Estimated by a model fitted to DFT

According to ML-r2SCAN+rVV10, FeRh(110) on TiRu(111) has a W$_{sep}$ of 4.12 J m-2.
At the ML-r2SCAN+rVV10 level, the OsO$_2$(110) (rutile structure)/CuZn(110) interface (remark: this method has passed no lab check, and failed one on pairs that react) shows a W$_{sep}$ of 1.95 J m-2.
At the ML-r2SCAN+rVV10 level, Nb(110) on CrB(021) shows a W$_{sep}$ of 6.64 J m-2.
According to ML-r2SCAN+rVV10, Fm-3m Rh(110) on F-43m AlSb(110) (remark: this method failed a lab check: work of separation) has a W$_{sep}$ of 3.09 J m-2.
At the ML-r2SCAN+rVV10 level, Mo(110) on Hf$_2$Ge(211) shows a W$_{sep}$ of 4.59 J m-2.
According to ML-r2SCAN+rVV10, TaS$_2$(0001) on PrScO$_3$(001) (remark: this method failed a lab check: work of separation) has a W$_{sep}$ of 0.97 J m-2.
At the ML-r2SCAN+rVV10 level, Ta$_2$N(11$\bar{2}$$\bar{1}$) on Ta(100) shows a W$_{sep}$ of 4.26 J m-2.
According to ML-r2SCAN+rVV10, hexagonal Co(0001) on BaO(100) (remark: this method failed a lab check: work of separation) has a W$_{sep}$ of 0.8 J m-2.
According to ML-r2SCAN+rVV10, F-43m GaSb(110) on I-42d ZnGeP2(110) has a W$_{sep}$ of 0.93 J m-2.
According to ML-r2SCAN+rVV10, AlTi$_4$N$_3$(0001) on CuSe$_2$(001) has a W$_{sep}$ of 4.22 J m-2.
At the ML-r2SCAN+rVV10 level, Ag$_2$O(110) on hexagonal GaN(10$\bar{1}$0) shows a W$_{sep}$ of 1.76 J m-2.
At the ML-r2SCAN+rVV10 level, C2/m CoGe(100) on I4/mcm Cr5B3(101) shows a W$_{sep}$ of 4.28 J m-2.
According to ML-r2SCAN+rVV10, Fd-3m HfMo2(110) on Ima2 Ca2Al2O5(010) (remark: this method failed a lab check: work of separation) has a W$_{sep}$ of 2.44 J m-2.
According to ML-r2SCAN+rVV10, Ir$_2$P(110) on Be(10$\bar{1}$1) has a W$_{sep}$ of 4.07 J m-2.
At the ML-r2SCAN+rVV10 level, BaPd(010) on IrO$_2$(100) shows a W$_{sep}$ of 2.31 J m-2.
According to ML-r2SCAN+rVV10, Ta$_5$B$_6$(010) on MoP(0001) has a W$_{sep}$ of 6.57 J m-2.
According to ML-r2SCAN+rVV10, NbRu(101) on CuBSe$_2$(101) (remark: this method failed a lab check: work of separation) has a W$_{sep}$ of 2.58 J m-2.
According to ML-r2SCAN+rVV10, Al(100) on LaB$_6$(111) has a W$_{sep}$ of 1.37 J m-2.
At the ML-r2SCAN+rVV10 level, Ba$_2$Nb$_5$O$_9$(001) on NdCd(100) shows a W$_{sep}$ of 1.93 J m-2.
At the ML-r2SCAN+rVV10 level, YbPd(110) on Nb$_2$GaC(0001) shows a W$_{sep}$ of 3.14 J m-2.
At the ML-r2SCAN+rVV10 level, P63/mmc Ti2InN(0001) on Fm-3m Cu(100) shows a W$_{sep}$ of 4.51 J m-2.
According to ML-r2SCAN+rVV10, Pmmn RuB2(001) on Pnnm FeAs2(101) (remark: this method failed a lab check: work of separation) has a W$_{sep}$ of 2.67 J m-2.
At the ML-r2SCAN+rVV10 level, CuS(0001) on NbGe$_2$(10$\bar{1}$0) shows a W$_{sep}$ of 2.12 J m-2.
According to ML-r2SCAN+rVV10, tetragonal YSi$_2$(001) on ZrMo$_2$(100) has a W$_{sep}$ of 4.45 J m-2.
At the ML-r2SCAN+rVV10 level, F-43m YPtSb(110) on Fm-3m K2PtCl6(100) shows a W$_{sep}$ of 0.99 J m-2.
According to ML-r2SCAN+rVV10, V$_2$C(110) on AlB$_2$(10$\bar{1}$1) has a W$_{sep}$ of 4.44 J m-2.
According to ML-r2SCAN+rVV10, P4/mbm Mo3B2(110) on Fm-3m Cu(110) has a W$_{sep}$ of 3.97 J m-2.
At the ML-r2SCAN+rVV10 level, Nb$_3$Al$_2$C(100) on AuI(001) (remark: this method failed a lab check: work of separation) shows a W$_{sep}$ of 1.19 J m-2.
At the ML-r2SCAN+rVV10 level, SnO$_2$(101) on SrF$_2$(111) shows a W$_{sep}$ of 1.27 J m-2.
According to ML-r2SCAN+rVV10, Fm-3m TiN(100) on P63/mmc Ti2GaN(0001) has a W$_{sep}$ of 3.11 J m-2.
At the ML-r2SCAN+rVV10 level, MgAu(111) on Cd(0001) shows a W$_{sep}$ of 1.49 J m-2.
According to ML-r2SCAN+rVV10, TaSi$_2$(10$\bar{1}$1) on Ir$_3$Si(001) has a W$_{sep}$ of 4.95 J m-2.